Estimated by a model fitted to DFT

{"compound": "C", "space_group": "Fd-3m, cubic", "system": "complex formed by a substitutional Li impurity and a F interstitial (Li_C–F_i)", "method": "ML-DFT-HSE06", "association energy (> 0 is attractive) for Li_C^{3-} + F_i^{1-} ⇌ (Li_C–F_i)^{4-} [eV]": -1.39}
{"compound": "monoclinic HfO2", "space_group": "P21/c", "system": "interstitial F next to interstitial Li", "method": "ML-predicted DFT-HSE06", "association energy (> 0 is attractive) for Fermi energy at mid-gap [eV]": 0.67}
{"compound": "c-Si", "system": "complex formed by a substitutional Pd impurity and a Co interstitial (Pd_Si–Co_i)", "method": "ML-predicted DFT-HSE06", "association energy (> 0 is attractive) for Pd_Si^{1-} + Co_i^{1+} ⇌ (Pd_Si–Co_i)^{0} [eV]": 0.97}
{"compound": "β-Ga2O3", "space_group": "C2/m, monoclinic", "system": "complex formed by a B dopant on a Ga site and a Fe dopant on a Ga site (BGa–FeGa)", "method": "surrogate DFT-HSE06", "association energy (> 0 is attractive) for Fermi energy at mid-gap [eV]": 0.08}